Values estimated by a neural network for possibly hypothetical materials (not first-principles results)

When the (1 0 0) facet of B1 N5 Zr3 in P4/ncc, no. 130 (from the bulk band edges) is calculated with ML-HSE06, the ionization potential is 4.6 eV.
When the (111) surface of Ca3GaN3 in Cmcm (from the bulk band edges) is calculated with ML-HSE06, the ionization potential is 3.1 eV.
We ran ML-HSE06 on the (0 0 1) facet of Br1 F3 O1 in P212121, no. 19 (from the bulk band edges) and found that its ionization potential is 9.8 eV.
We ran ML-HSE06 on the (1 0 0) facet of Ag2 Na1 Te4 V1 in P-42m, no. 111 (from the bulk band edges) and found that its ionization potential is 4.6 eV.
We ran ML-HSE06 on the (3 1 -2) facet of As3 Ge1 Si2 in Cm, no. 8 (from the bulk band edges) and found that its ionization potential is 5.3 eV.
When the (10-10) facet of Ba3 Fe2 O9 Pt1 in P63mc, no. 186 (from the bulk band edges) is calculated with ML-HSE06, the ionization potential is 4.6 eV.
We ran ML-HSE06 on the (1 0 -1) facet of Li1 Pa1 S2 Se1 in P21/m, no. 11 (from the bulk band edges) and found that its ionization potential is 6.3 eV.
When the (1 3 0) facet of F4 K2 O1 Te1 in Cmcm, no. 63 (from the bulk band edges) is calculated with ML-HSE06, the ionization potential is 7.1 eV.
When the (2 0 1) facet of O12 Se1 Sr4 Ti3 in Cmmm, no. 65 (from the bulk band edges) is calculated with ML-HSE06, the ionization potential is 6.2 eV.
We ran ML-HSE06 on the (100) surface of Bi2Fe2Al2O9 in Pbam (from the bulk band edges) and found that its ionization potential is 5.4 eV.
We ran ML-HSE06 on the (110) surface of MnSnSb2 in I-42d (from the bulk band edges) and found that its ionization potential is 5.0 eV.
When the (1 1 0) facet of B1 Ta1 Te4 in Pmn21, no. 31 (from the bulk band edges) is calculated with ML-r²SCAN, the ionization potential is 4.8 eV.